Machine-learning estimates, not calculations

tetragonal BiOCl(001) on trigonal Pr$_{2}$O$_{3}$(0001)
functional: ML-r2SCAN+rVV10
work of separation: 0.49 J/m²

cubic KZnF$_{3}$(110) on tetragonal Cu$_{2}$S(101)
functional: ML-r2SCAN+rVV10
work of separation: 0.58 J/m²

VB (010) [Cmcm]/BaSnF6 (11-20) [R-3] junction
functional: ML-r2SCAN+rVV10
remark: this method failed a lab check: work of separation
work of separation: 1.97 J/m²

orthorhombic IrGe(011) on rhombohedral La$_{4}$Ti$_{3}$O$_{12}$(10$\bar{1}$4)
functional: ML-r2SCAN+rVV10
remark: this method failed a lab check: work of separation
work of separation: 1.03 J/m²

tetragonal Co$_{2}$B(101) on D8m W$_{5}$Si$_{3}$(110)
functional: ML-r2SCAN+rVV10
work of separation: 4.99 J/m²

cubic YZn(100) on CaF2-type NiSi$_{2}$(110)
functional: ML-r2SCAN+rVV10
work of separation: 2.99 J/m²

hexagonal Co(0001) on cubic ScNiBi(110)
functional: ML-r2SCAN+rVV10
remark: this method failed a lab check: work of separation
work of separation: 2.81 J/m²

NaCl-type NdTe(100) on bct In(110)
functional: ML-r2SCAN+rVV10
work of separation: 0.95 J/m²

B32 LiGa(100) on hexagonal Y$_{5}$Ge$_{3}$(10$\bar{1}$0)
functional: ML-r2SCAN+rVV10
work of separation: 1.8 J/m²

orthorhombic CuSe$_{2}$(101) on hexagonal C(0001)
functional: ML-r2SCAN+rVV10
work of separation: 0.27 J/m²

cubic Nb$_{3}$Pt(100) on cubic LaNi$_{2}$(100)
functional: ML-r2SCAN+rVV10
work of separation: 4.04 J/m²

I4/mcm Mo2B(101) on Pnnm PtGe2(101)
functional: ML-r2SCAN+rVV10
work of separation: 3.41 J/m²